MgMn2O5 [Cmcm, orthorhombic]; ML-r2SCAN+U shifted to the HSE06 gap; efficiency of an ideal solar cell 0.5 μm thick by direct absorption: 3.1 %
C7H10BrLa3Ge3S [P-1, triclinic]; ML-r2SCAN+rVV10 shifted to the HSE06 gap; predicted onset above band gap: 0.135 eV
Y4SnGeTe2 [P2/m]; ML-r2SCAN+rVV10; permittivity at 633 nm (ε1): 6.3
NiP2S6 [C2/c, monoclinic], absolute temperature 300 K; ML-r2SCAN+U; lattice thermal conductivity: 4.3 W/(m K)
LaPt2Ni2Zn2 [R-3m, rhombohedral]; ML-r2SCAN; rms Fermi velocity: 4.56 ×10⁵ m/s
Fe2VO4(AsO4) [R3, rhombohedral]; ML-r2SCAN+U shifted to the HSE06 gap; birefringence at 589 nm: 0.071
Co2IrGa4 [Cmmm]; ML-r2SCAN; elastic constant (C66): 79.7 GPa
Hf12Zr3Sb2RhW3 [Imma, orthorhombic]; ML-r2SCAN; permittivity at 633 nm (ε1): 2.5